Estimates, from a fitted model

# ML-estimated electronic dielectric constant
Pt3CsO9: 6.5
Ba7BiO12: 3.9
Sm2CuMnO6: 6.1
Li2MnAs2O7 (P21/c): 2.9
Cu7PrO12: 16
FeYb2Se4: 7.9
Na3AsF8: 1.7
SnLuO3: 4.4
PbK8O6: 3.0
SrKF3: 1.9
Ca2MgP2: 6.7
NaV2O4.94S0.06: 5.1
RbAl(MoO4)2: 3.1
Pb0.88Sn0.12Te: 34
NdK6Cl9: 2.5
ScH3: 7.4
AlTlS2 (C2/c, monoclinic): 5.8
Ag2NaAsS4: 5.6
BaS0.7Se0.3: 4.5
Te0.07Se0.93: 10
NbSnP3O11: 3.3
Nb2ZnF12: 2.4
Y2Se3: 6.4
ZrSr6O8: 3.4